Machine-learning estimates, not calculations

Calculations on Ag2F(01-11)/ZnF2(100) with ML-r2SCAN+rVV10 (remark: this method failed a lab check: work of separation) yield a work of separation of 0.6 J/m².

With ML-r2SCAN+rVV10, we obtain for CoSi(110)/Hf5Te4(100) a work of separation of 1.47 J/m².

Calculations on Ir3Si(001)/Pt2Si(100) with ML-r2SCAN+rVV10 yield a work of separation of 4.06 J/m².

With ML-r2SCAN+rVV10, we obtain for Pt2B(0001)/HfGe2(010) a work of separation of 3.66 J/m².

With ML-r2SCAN+rVV10, we obtain for Pm-3m PdCu3(100) on P4/mmm BaNb4O6(100) a work of separation of 2.64 J/m².

Calculations on FePt(001)/MgH2(101) with ML-r2SCAN+rVV10 (remark: this method failed a lab check: work of separation) yield a work of separation of 2.56 J/m².

With ML-r2SCAN+rVV10, we obtain for a TiN(001) coating on YF3(111) (remark: this method failed a lab check: a work of adhesion's change between two substrates) a work of separation of 0.77 J/m².

Calculations on Ti(10-11)/WC(10-10) with ML-r2SCAN+rVV10 yield a work of separation of 5.98 J/m².

With ML-r2SCAN+rVV10, we obtain for PdCu3(111)/Ta2N(0001) a work of separation of 4.61 J/m².

With ML-r2SCAN+rVV10, we obtain for HoRh(100)/Cu3Sn(001) a work of separation of 3.18 J/m².

Calculations on I4/mcm Ta2Si(101) on I-42m Cu2ZnGeS4(103) with ML-r2SCAN+rVV10 (remark: this method failed a lab check: work of separation) yield a work of separation of 2.65 J/m².

Calculations on Ni(001) on YAlO3(100) (orthorhombic perovskite structure) with ML-r2SCAN+rVV10 (remark: this method failed a lab check: a work of adhesion's change between two substrates) yield a work of separation of 1.81 J/m².

With ML-r2SCAN+rVV10, we obtain for ZnTiO3(0001)/LiNbO2(0001) a work of separation of 1.79 J/m².

With ML-r2SCAN+rVV10, we obtain for I4/mmm Hf3Te2(001) on I4/mmm MoSi2(101) a work of separation of 0.52 J/m².

With ML-r2SCAN+rVV10, we obtain for Pt2Ge3(100)/SiC(111)A [F-43m] (remark: this method failed a lab check: work of separation) a work of separation of 3.64 J/m².

With ML-r2SCAN+rVV10, we obtain for I4/mcm Ta5Ge3(110) on I4/mmm TiGa3(101) a work of separation of 3.98 J/m².

Calculations on Ir(110)/IrO2(100) with ML-r2SCAN+rVV10 yield a work of separation of 3.23 J/m².

With ML-r2SCAN+rVV10, we obtain for Fm-3m Al(100) on Pm-3m ScPd3(110) a work of separation of 4.16 J/m².

With ML-r2SCAN+rVV10, we obtain for TaAs(001)/Co2B(110) a work of separation of 4.73 J/m².

With ML-r2SCAN+rVV10, we obtain for VIr3(100)/Sc5Ge3(10-10) a work of separation of 4.88 J/m².

Calculations on a Pb(111) coating on ZnGa2O4(001) with ML-r2SCAN+rVV10 (remark: this method failed a lab check: a work of adhesion's change between two substrates) yield a work of separation of 0.83 J/m².

With ML-r2SCAN+rVV10, we obtain for Bi(01-12)/Zr3O(10-11) a work of separation of 2.28 J/m².

Calculations on Ta2Se(001)/HoRh(111) with ML-r2SCAN+rVV10 yield a work of separation of 1.4 J/m².

Calculations on Fddd TiSi2(001) on I4/mcm Co2B(211) with ML-r2SCAN+rVV10 yield a work of separation of 4.09 J/m².